Predictions of a model fitted to DFT (not first-principles results):

| Compound | Functional | Interface energy [J m-2] |
|---|---|---|
| Si(001) contacted by Fe3Si, with segregated Pt | ML-DFT (r2SCAN) | 1.67 |